Predictions of a model fitted to DFT for materials that may not exist (not first-principles results)

When Hf3LiK3O8 [P321, No. 150] is calculated with ML-r2SCAN shifted to the HSE06 gap, the birefringence at 589 nm is 0.05. When FeCaIn5 [P4/mmm] is calculated with ML-r2SCAN, the resistivity times mean free path along best axis is 21 ×10⁻¹⁶ Ω m². When GeAs4O4 [R-3m, No. 166] is calculated with ML-r2SCAN+rVV10, the Young's modulus is 34 GPa. When Na3LuHfIn3Cu3S11 [P-1] is calculated with ML-r2SCAN, the electron polaron mass is 0.7 m_e. We ran ML-r2SCAN shifted to the HSE06 gap on Ba5V3O12Cl apatite and found that its onset of direct absorption at 10 per μm is 5.8 eV. When Zn3Sr2Sb2O2 [I4/mmm, No. 139] is calculated with ML-r2SCAN, the Young's modulus is 82 GPa. We ran ML-r2SCAN on Ru2GaZr3 [P4/mmm, No. 123] and found that its reflectance (650 nm) is 58 %. We ran ML-r2SCAN on Co5Zn7Ca [Imm2, No. 44] and found that its volume is 14 Å³ per atom. We ran ML-r2SCAN on PdCrSrSi2 [I-4m2, No. 119] and found that its daylight through a 10 nm film is 29 %. We ran ML-r2SCAN+U on Bi2FeIn3O8 [P-1] (at 300 K) and found that its isochoric heat capacity is 2.4 MJ/(m³ K). When PtSn(10-11) [P63/mmc] deposited on HfO2(110) [Fm-3m] is calculated with ML-r2SCAN+rVV10, the shortest distance across is 2.1 Å. We ran ML-r2SCAN on BaCaSe2O6 [P21/c, No. 14] and found that its distance to the next conduction band is 0.0 eV. When MgCo3 [P63/mmc, No. 194] is calculated with ML-r2SCAN, the lead of parallel spins over the best other order is 74 meV per magnetic atom. We ran ML-r2SCAN+rVV10 on ScSiSe3 [R-3, No. 148] and found that its mean sound speed is 2.4 km/s. We ran ML-HSE06 on NaPtAuO4 [Imma] and found that its estimated least direct gap with spin-orbit coupling is 2.6 eV. When In7GaP8 [F-43m] is calculated with ML-r2SCAN+rVV10 and r2SCAN, the size of hydrostatic d is 0.0 pC/N.